Surrogate-model predictions

Compound & Symmetry & System & Method & Migration barrier [eV] \\
\hline
SiC & F$\bar{4}$3m, No. 216 & interstitial Zn (Zn$_\text{i}$) diffusion, 3C, neutral charge state & ML-predicted DFT (r2SCAN) & 1.52 \\
ZrO$_2$ & P2$_1$/c, No. 14 & interstitial Co (Co$_\text{i}$) diffusion, monoclinic, 1+ charge state & ML-DFT (r2SCAN) & 2.81 \\